Approximate values from a learned model for known or invented materials (not calculations):

Compound; Symmetry; Method; Result
monoclinic Pb4(CO3)I6·H2O; P21/m; ML-r²SCAN+rVV10; mh 1.00 m₀
rhombohedral LiI3; R-3m; ML-r²SCAN+rVV10; mh 1.08 m₀
AgMgCrF6; P-31c; ML-r²SCAN+U; mh 8.1 m₀
rhombohedral Ca2Mg6BaP6; R-3; ML-r²SCAN, without spin-orbit coupling, averaged at 300 K, over all directions; mean hole effective mass mh* 0.67 m₀
tetragonal S6NbVTe8; P-42m; ML-r²SCAN+rVV10; mh 1.38 m₀
tetragonal Cu2HgGeTe4; I-42m; ML-HSE06 + spin-orbit coupling; mh 0.35 m₀
monoclinic C6H4N4O3Zn; P21/c; ML-r²SCAN+rVV10; mh 7.8 m₀
triclinic ordered Cs1.5K0.5Th2Se5; P-1; ML-r²SCAN+rVV10; mh 2.87 m₀